Within ML-r2SCAN+rVV10, N4 Sb1 Sc1 Zn2 (Pm, no. 6) is found to have a m_h of 1.16 m0.

Zr2Ti4N6O3 (P-1) was studied in ML-r²SCAN, where its m_h equals 0.97 m0.

Within ML-r²SCAN, Ac1 Bi1 O4 Rb2 (P2/m, no. 10) is found to have a m_h of 1.16 m0.

Cl8 Hg3 Tl2 (C2/m, no. 12) was studied in ML-r2SCAN+rVV10, where its m_h equals 2.00 m0.

Fe2 O6 V1 (P21/c, no. 14) was studied in ML-r2SCAN+U, where its m_h equals 3.9 m0.

K2PdBr2Cl2 (P4/mmm) was studied in ML-r2SCAN+rVV10, where its m_h equals 3.07 m0.

BaCaSeS (C2/c) was studied in ML-r2SCAN+rVV10, where its m_h equals 0.88 m0.

Ba1 Br5 Rb3 (R3, no. 146) was studied in ML-r2SCAN+rVV10, where its m_h equals 8.8 m0.